formula & method & remark & Young's modulus E [GPa] \\
\hline
amorphous Hf83Lu17 oxynitride with 82% N & ML-r²SCAN+rVV10 & a learned potential made the glass & 163 \\